Output of a DFT surrogate (not first-principles results)

orthorhombic Hf3PtMg2 (#62), neutral Pt vacancy (V_Pt) | ML-DFT (r2SCAN) | total magnetic moment change ΔM upon vacancy formation: 0.005 Bohr magnetons
ZrS2(0001) [P-3m1]/Y5Si3(10-10) [P6_3/mcm] junction, lattice match 3 | ML-r2SCAN+rVV10 | smallest cross-interface atomic separation: 2.56 Å